Predictions of a model fitted to DFT for known or invented materials (not first-principles results).

We ran ML-r2SCAN+U on Sr7Fe10Ge3O27 (Cm) and found that its highest LO phonon frequency at Γ is 813 cm^-1.